Machine-learning estimates for possibly hypothetical materials (not simulated directly):

We ran ML-r2SCAN on lanthanum palladium germanide (LaPd4Ge) (space group Cmmm, #65) and found that its imaginary part of the relative permittivity at 633 nm is 16.
When lutetium palladium antimonide (Lu3Pd8Sb4) (space group Fm-3m, #225) is calculated with ML-r2SCAN, the imaginary part of the relative permittivity at 633 nm is 14.
When the Tm-Cr-Al compound TmCr4Al8 (space group I4/mmm, #139) is calculated with ML-r2SCAN, the imaginary part of the relative permittivity at 633 nm is 23.
When indium silver germanide (In6Ag5Ge) (space group Immm, #71) is calculated with ML-r2SCAN, the imaginary part of the relative permittivity at 633 nm is 20.
When La2InSi2 (space group P4/mbm) is calculated with ML-r2SCAN, the imaginary part of the relative permittivity at 633 nm is 24.
We ran ML-r2SCAN on the In-Ta-Nb compound InTaNb3 (space group Cmcm, #63) and found that its imaginary part of the relative permittivity at 633 nm is 24.
When Sr2Zn4GeSi3 (space group P-4m2, #115) is calculated with ML-r2SCAN, the imaginary part of the relative permittivity at 633 nm is 15.
We ran ML-r2SCAN on barium scandium aluminum oxide (BaSc2AlO) (space group P4/mmm, #123) and found that its imaginary part of the relative permittivity at 633 nm is 18.